Surrogate-model predictions

estimated r²SCAN+rVV10 predicts that Cmcm ZrGe2(010) on P-43m Cu3TaSe4(110) (remark: this method failed a lab check: work of separation) has a work of separation W_sep of 1 J/m².

estimated r²SCAN+rVV10 gives Fm-3m TaC(100) on P63/mmc Dy(0001) a work of separation W_sep of 2.8 J/m².

estimated r²SCAN+rVV10 predicts that NiGe(001) on ScSe(100) has a work of separation W_sep of 1.5 J/m².

estimated r²SCAN+rVV10 predicts that Sc₅Ge₃(101̄0) on Bi₂O₂Te(103) (remark: this method failed a lab check: work of separation) has a work of separation W_sep of 3 J/m².

estimated r²SCAN+rVV10 predicts that BaGeO₃(001) on PdF₄(010) has a work of separation W_sep of 1.4 J/m².

estimated r²SCAN+rVV10 predicts that MoP(101̄1) on TmTl(110) has a work of separation W_sep of 3 J/m².

estimated r²SCAN+rVV10 gives Sr(0001) on tetragonal GeO₂(100) (remark: this method failed a lab check: work of separation) a work of separation W_sep of 2.1 J/m².

estimated r²SCAN+rVV10 gives WB(001) on PaIr₃(100) a work of separation W_sep of 5 J/m².

estimated r²SCAN+rVV10 predicts that CuAu(001) on AuSn(101̄0) has a work of separation W_sep of 2.2 J/m².

estimated r²SCAN+rVV10 predicts that NdHg(110) on Zr₃AlN(010) has a work of separation W_sep of 2.7 J/m².

estimated r²SCAN+rVV10 gives P63/mmc Tm(10-10) on P4/mbm Hf3Ge2(100) a work of separation W_sep of 2.9 J/m².

estimated r²SCAN+rVV10 predicts that P-3m1 SnS2(0001) on Fm-3m Na2Se(111) has a work of separation W_sep of 0.3 J/m².